Output of a DFT surrogate for materials that may not exist.

ML-r2SCAN+rVV10 with HSE06 band edges gives hexagonal CaAgP(10-10) deposited on orthorhombic Zn2SnO4(001) [spinel (100)] a valence offset (film less substrate) of 3.05 eV. ML-r2SCAN+rVV10 with HSE06 band edges gives Fddd Sc2S3(001) on R-3m LiCoO2(0001) a valence offset (film less substrate) of 1.00 eV. ML-r2SCAN+rVV10 with HSE06 band edges predicts that hexagonal Si3N4(11-20) deposited on tetragonal ScPO4(100) has a valence offset (film less substrate) of 2.04 eV. ML-r2SCAN+rVV10 with HSE06 band edges predicts that TiO2(101) [I41/amd] deposited on TiO2(112) [I41/amd] has a valence offset (film less substrate) of -0.05 eV.